Estimates, from a fitted model

For each compound: ML-estimated low-frequency dielectric constant; ML-estimated Debye temperature Θ_D [kelvins]; ML-estimated formation enthalpy [eV/at.]; ML-estimated bulk modulus K [GPa]; ML-estimated volume per atom V₀ [Å³]
Ti2CuSr2O7 = 25.4 452 -3.00 126 12.8
Y2SeCoO6 = 11.9 403 -2.54 103 12.9
Ca5Nb4O15 = 39.7 506 -3.20 135 12.4
K0.16Na1.84SrSi2O6 = 7.4 459 -2.98 63 13.8
Ba2NiGe2O7 = 9.0 362 -2.40 89 16.1
Ca0.9Mn1.1GeO4 = 10.1 472 -2.46 108 12.9
Ba4ErB3O10 = 11.6 336 -3.22 77 15.0
Ti0.25Zr0.25Hf0.25Ge0.05Si0.2O2 = 20.2 512 -3.41 196 11.0